compound, space group, system, functional, result
BeLiSb, P6₃/mmc, at 300 K, ML-r²SCAN, phonon thermal conductivity of the isotopically pure crystal 8.2 W/m·K
Ba3TeO6, R-3, -, ML-r²SCAN, "average LTC at room temperature excluding isotope scattering, from r2SCAN Boltzmann transport calculations 1.53 W/m·K"
Ga₂MgS₄, Pnma, -, ML-r²SCAN, "average LTC at room temperature excluding isotope scattering, from r2SCAN Boltzmann transport calculations 4.5 W/m·K"
Zr4Pt2Se3O9, C2/m, at 300 K, ML-r2SCAN+rVV10, phonon thermal conductivity of the isotopically pure crystal 11.6 W/m·K
K₂S₄Zn₃, Ibam, -, ML-r²SCAN, "average LTC at room temperature excluding isotope scattering, from r2SCAN Boltzmann transport calculations 1.37 W/m·K"
AlGa₃N₄, P6₃mc, temperature: 300, ML-r²SCAN, "average LTC at room temperature excluding isotope scattering, from r2SCAN Boltzmann transport calculations 162 W/m·K"
Al₉Gd₄O₃₂Pb₈Sc₃, P2₁/c, at 300 K, ML-r2SCAN+rVV10, phonon thermal conductivity of the isotopically pure crystal 1.78 W/m·K
CoN₃Ra, C2/m, at 300 K, ML-r²SCAN, phonon thermal conductivity of the isotopically pure crystal 1.42 W/m·K
AuNaO₂, I4/mmm, -, ML-r²SCAN, "average LTC at room temperature excluding isotope scattering, from r2SCAN Boltzmann transport calculations 10.3 W/m·K"
Br₄NaSc, Pbcn, at 300 K, ML-r2SCAN+rVV10, phonon thermal conductivity of the isotopically pure crystal 0.64 W/m·K
CdFS₂Sb, C2/m, at 300 K, ML-r2SCAN+rVV10, phonon thermal conductivity of the isotopically pure crystal 1.34 W/m·K
CrGeO₁₁P₃, R3̄c, at 300 K, ML-r2SCAN+U, phonon thermal conductivity of the isotopically pure crystal 6.1 W/m·K
Al₂AsSb, I4̄2d, temperature: 300, ML-r²SCAN, "average LTC at room temperature excluding isotope scattering, from r2SCAN Boltzmann transport calculations 44 W/m·K"
O₆Sc₂W, P2₁2₁2₁, at 300 K, ML-r²SCAN, phonon thermal conductivity of the isotopically pure crystal 4.5 W/m·K
Pd₃Se₈Ta₂, Pbam, -, ML-r²SCAN, "average LTC at room temperature excluding isotope scattering, from r2SCAN Boltzmann transport calculations 8.0 W/m·K"
Lu2SnSe5, Imm2, temperature: 300, ML-r²SCAN, "average LTC at room temperature excluding isotope scattering, from r2SCAN Boltzmann transport calculations 2.81 W/m·K"
Al₃As₂Cs₃P₄S₂₁, P1, at 300 K, ML-r2SCAN+rVV10, phonon thermal conductivity of the isotopically pure crystal 0.46 W/m·K
F₇LaSn, P2₁/c, at 300 K, ML-r²SCAN, phonon thermal conductivity of the isotopically pure crystal 1.48 W/m·K
Mg₂O₄Pd, I2₁3, at 300 K, ML-r2SCAN+U, phonon thermal conductivity of the isotopically pure crystal 22.0 W/m·K
O₂₄Sb₄Sr₈Zr₃, I4/mmm, at 300 K, ML-r²SCAN, phonon thermal conductivity of the isotopically pure crystal 2.58 W/m·K
Bi₄S₁₁Ta₂, P1̄, at 300 K, ML-r²SCAN, phonon thermal conductivity of the isotopically pure crystal 0.85 W/m·K
Ba2Pm2Mn4O11, C2/c, at 300 K, ML-r2SCAN+U, phonon thermal conductivity of the isotopically pure crystal 3.6 W/m·K
AgInMg₂Te₄, I4̄2m, -, ML-r²SCAN, "average LTC at room temperature excluding isotope scattering, from r2SCAN Boltzmann transport calculations 2.87 W/m·K"
F₇Mn₁₂O₁₇, P1, at 300 K, ML-r2SCAN+U, phonon thermal conductivity of the isotopically pure crystal 8.3 W/m·K